Q: What does ML-r2SCAN give for the (110) face of ScPt (P4/mmm)?
A: The work function Φ is 3.60 eV.